Machine-learning estimates, not calculations

crystal & symmetry & case & method & result \\
\hline
SiC & F-43m & interstitially diffusing Cr carrying total charge 0, 3C & surrogate r2SCAN & migration energy 3.21 eV \\
Al2O3 & R-3c & interstitial Pd, q = +1, corundum & ML-HSE06 & migration barrier 1.93 eV \\
silicon & - & vacancy-assisted Au on Si sites (with V_Si) with charge +1 & ML-estimated HSE06 & activation energy for migration 1.22 eV \\
AlAs & F-43m & La(i)^+1, zinc-blende & ML-HSE06 & activation energy for migration 1.61 eV \\
WC-type TaN & - & Bi(Ta) diffusing via V(Ta) & ML-predicted r2SCAN & migration barrier 4.1 eV \\
GaN & P63mc & interstitial Mo atoms in the 0 charge state, wurtzite & surrogate r2SCAN & energy barrier for diffusion (excluding formation) 1.95 eV \\
rutile TiO2 & - & Ni on interstitial sites [+3] & ML-estimated HSE06 & migration energy 1.21 eV \\
ZrO2 & - & 0 state of interstitial Co, monoclinic & ML-predicted r2SCAN & long-range migration barrier 1.89 eV \\
crystalline InGaZnO4, with Ga and Zn ordered in rows & - & Ti_i in the +2 charge state & ML-HSE06 & migration barrier 1.2 eV \\
Y3Al5O12 & - & N in interstitial configuration with charge -3, garnet & ML-predicted r2SCAN & migration barrier 1.71 eV \\
CaF2 & Fm-3m & S_F–V_F complex carrying total charge -2, fluorite-type & ML-estimated r2SCAN & hopping barrier for long-range diffusion 2.68 eV \\
bulk 2H-WS2 & - & Re on interstitial sites carrying total charge +1 & ML-predicted HSE06 & migration barrier 1.4 eV \\
MoS2 & P63/mmc & O(i) carrying total charge -2, bulk 2H & ML-HSE06 & energy barrier for diffusion (excluding formation) 1.43 eV \\
La2O3 & P-3m1 & migration of interstitial bromine, hexagonal, charge -1 & ML-r2SCAN & migration barrier 0.9 eV \\
ZnO & P63mc & interstitial iron diffusion, wurtzite, charge +2 & ML-r2SCAN & rate-limiting migration barrier 0.77 eV \\
rock-salt MgO & - & Co atom at an interstitial site in charge state -1 & ML-r2SCAN & diffusion barrier 0.53 eV \\